Machine-learning estimates for known or invented materials (not calculations):

compound  symmetry  case  functional  remark  result
Ge2 Ni3 S2  R-3m  neutral Ni vacancy, nickel-rich environment  ML-DFT (r2SCAN)  -  energy of formation with atoms fixed at their unrelaxed positions 0.92 eV
Ag1 O7 P2 Rh1  P21  -  ML-r2SCAN with spin–orbit coupling  -  CB spin splitting 1.2 meV
Bi2 Mo3 O30 Y10  P212121  -  ML-r2SCAN+U  -  energy separation between the two highest valence bands 0.001 eV
film of monoclinic NbSe3(10-1) on tetragonal HfO2(100)  -  -  ML-r2SCAN+rVV10 with HSE06 band edges  this method failed a lab check  Schottky barrier height for holes 2.45 eV
In2 Lu3 Te6  C2/m  -  ML-r2SCAN+rVV10  -  lowest plasmon excitation energy 14.1 eV
Ni8Pt7Au  Pnma  -  ML-DFT (r2SCAN)  -  imaginary part of the relative permittivity at 633 nm 23.2
Cu1 S1 Te1 Y1  P21/c  Zr atom occupying an Y lattice site, defect formation energy minimized over growth conditions  ML-r2SCAN with HSE06 band edges  further charges may be stable  formation energy in the 0 charge state with the Fermi level at the valence band maximum 1.39 eV
Zr8Si7Ge  Pnma  neutral Zr vacancy, Zr-rich  ML-DFT (r2SCAN)  -  energy of formation with atoms fixed at their unrelaxed positions 3.63 eV
Ag4 Br12 Cl4 Nd1 Sm3  Cm  -  ML-r2SCAN+rVV10  -  elastic constant C12 18 GPa
Cu3 Hf3 Sb6 Te18 Tl4  Cm  -  ML-r2SCAN+rVV10  -  total magnetic moment per atom 0.000 μB/atom
C6H4N8O3  C2/c  -  ML-GW (G0W0@r2SCAN)  -  estimated minimum direct band gap 5.06 eV
Gd3 Mn1 O7  Cmcm  -  ML-DFT (r2SCAN)  -  lowest free-carrier plasma energy 0.78 eV
Al1 La4 Zn1  P4/mmm  -  ML-DFT (r2SCAN)  -  lowest free-carrier plasma energy 1.93 eV
Hf2Ir3Al4Sn  P-4m2  -  ML-DFT (r2SCAN)  -  reflectivity (633 nm) 53.0 %
RhPd2Ag  R-3m  -  ML-DFT (r2SCAN)  -  ε″ (interband, 2 eV) 19.0
As2 Ti1 Zr1  P-6m2  -  ML-DFT (r2SCAN)  -  calculated density 6.36 g/cm3
Cs3La4Bi3Sb3Rh6  P21  -  ML-r2SCAN+rVV10  -  visible light transmittance of a 10 nm film 34.3 %
ZrScCr2B4W4  P4  -  ML-DFT (r2SCAN)  -  lowest free-carrier plasma energy 2.25 eV
Au4 Ca1 Ga2 Ge1 Os1  Pnma  -  ML-DFT (r2SCAN)  -  reflectivity (650 nm) 55.5 %
Mo1 O6 Ta1 Zn2  P21/c  temperature: 300 K  ML-r2SCAN+U  -  polycrystalline lattice thermal conductivity (100 nm grain size) 2.50 W/(m K)
F1 Li3 O2  P63/mmc  temperature: 300 K  ML-DFT (r2SCAN)  -  phonon frequency below which 90% of the heat is carried 318 cm^-1
Ca5AuPt2  I4/mcm  -  ML-DFT (r2SCAN)  -  small-sphere absorption in water over the 400–700 nm range 35.8 μm²/μm³
Ba1 O6 Pt1 Te1  P312  -  ML-DFT (r2SCAN)  -  phonon contribution to the static permittivity 5.5
Ga2 Hf3 In3 P1  P-62m  -  ML-DFT (r2SCAN)  -  cohesive energy 4.30 eV/atom
Br9 Rb3 Sc2  R-3c  -  ML-r2SCAN and r2SCAN+rVV10  -  optical birefringence 0.026
TiTaW  P31m  -  ML-DFT (r2SCAN)  -  bulk modulus B 198 GPa
Y4AgNi2  R-3m  -  ML-DFT (r2SCAN)  -  real part of the dielectric function at 633 nm -1.7
Ba2 H6 Mg1  Fm-3m  -  ML-r2SCAN+rVV10  -  estimated hydrostatic deformation potential of the lowest direct gap (dE/d ln V) -0.34 eV
Cr2 Cs1 H6 O14 V3  R-3m  -  ML-DFT (r2SCAN)  -  polaronic binding energy of a hole 269 meV
Ga2 Pd3 Zr1  P-3m1  -  ML-DFT (r2SCAN)  -  reflectivity (633 nm) 50.0 %
Al1 Be1 Ge1 H1 O5 (100) surface  P21/c  -  ML-DFT (r2SCAN)  -  scalar surface stress ½ Tr f (positive if tensile) 1.52 N/m
Ti3InCo  P2/m  -  ML-DFT (r2SCAN)  -  spin polarisation at the Fermi level 7 %